Estimates for ideal, clean interfaces

Ra(110) with a TaN(10-10) (P-6m2) overlayer / ML-estimated r2SCAN+rVV10 / work of separation per unit area: 1.56 J m⁻²
CaBr2(010) with a NbC(100) overlayer / ML-estimated r2SCAN+rVV10 (remark: this method failed a lab check: work of separation) / work of separation per unit area: 0.36 J m⁻²
Fm-3m La(111) on C2/m Sc2Si2O7(110) / ML-estimated r2SCAN+rVV10 (remark: this method failed a lab check: work of separation) / work of separation per unit area: 1.26 J m⁻²
V2AlC(0001) with a tetragonal MoO2(101) overlayer / ML-estimated r2SCAN+rVV10 / work of separation per unit area: 4.13 J m⁻²
Se(10-10) with a Si2N2O(010) overlayer / ML-estimated r2SCAN+rVV10 / work of separation per unit area: 0.58 J m⁻²
rhombohedral Al2O3(01-12) with a NiAs(10-10) overlayer / ML-estimated r2SCAN+rVV10 (remark: this method failed a lab check: work of separation) / work of separation per unit area: 0.44 J m⁻²
Cu(001) coating on Al-terminated aluminium diboride-structured AlB2(0001) / ML-estimated r2SCAN+rVV10 (remark: this method has passed no lab check, and failed one on pairs that react) / interface separation energy: 3.42 J m⁻²
Be(0001) on Sb2O3(100) (valentinite structure) / ML-estimated r2SCAN+rVV10 (remark: this method failed a lab check: a work of adhesion's change between two substrates) / interface separation energy: 0.25 J m⁻²
tetragonal PbTiO3(100) with a W2B(211) overlayer / ML-estimated r2SCAN+rVV10 (remark: this method failed a lab check: work of separation) / work of separation per unit area: 2.38 J m⁻²
AlF3(01-12) with a TaON(100) overlayer / ML-estimated r2SCAN+rVV10 / work of separation per unit area: 1.66 J m⁻²
Al(001) coating on α-MoB-structured WB(110) / ML-estimated r2SCAN+rVV10 (remark: this method has passed no lab check, and failed one on pairs that react) / interface separation energy: 2.87 J m⁻²
ZnSnP2(100) with a Cu2ZnSnSe4(001) overlayer / ML-estimated r2SCAN+rVV10 / work of separation per unit area: 0.65 J m⁻²
Cu2WS4(001) with a Pt(111) overlayer / ML-estimated r2SCAN+rVV10 (remark: this method failed a lab check: work of separation) / work of separation per unit area: 1.28 J m⁻²
Al3Sc(111) coating on CuAl2-structured Mo2B(101) / ML-estimated r2SCAN+rVV10 (remark: this method has passed no lab check, and failed one on pairs that react) / interface separation energy: 3.6 J m⁻²
cubic HfO2(111) with a KSmS2(0001) overlayer / ML-estimated r2SCAN+rVV10 / work of separation per unit area: 0.26 J m⁻²
Fe(110) with a ZrN(100) overlayer / ML-estimated r2SCAN+rVV10 / work of separation per unit area: 2.61 J m⁻²
P6/mmm YSi2(10-10) on Fd-3m Co3O4(100) / ML-estimated r2SCAN+rVV10 (remark: this method failed a lab check: work of separation) / work of separation per unit area: 3.9 J m⁻²
cubic PbTiO3(110) with a CdZnTe2(100) [zincblende (110)] overlayer / ML-estimated r2SCAN+rVV10 / work of separation per unit area: 0.56 J m⁻²
RbYS2(10-14) with a CuAl2(211) overlayer / ML-estimated r2SCAN+rVV10 (remark: this method failed a lab check: work of separation) / work of separation per unit area: 0.82 J m⁻²
Cr2AlC(0001) with a NiB(111) overlayer / ML-estimated r2SCAN+rVV10 / work of separation per unit area: 5.19 J m⁻²
Ce(001) on PdSi(111) (MnP structure) / ML-estimated r2SCAN+rVV10 (remark: this method has passed no lab check, and failed one on pairs that react) / interface separation energy: 3.02 J m⁻²
Ti(0001) coating on SiC(110) (zinc blende type) / ML-estimated r2SCAN+rVV10 (remark: this method failed its lab check) / interface separation energy: 4.68 J m⁻²
ZrB12(100) with a Bi(01-12) overlayer / ML-estimated r2SCAN+rVV10 / work of separation per unit area: 1.46 J m⁻²
PbI2(0001) [4H polytype] with a Hf5Ge3(10-11) overlayer / ML-estimated r2SCAN+rVV10 (remark: this method failed a lab check: work of separation) / work of separation per unit area: 1.05 J m⁻²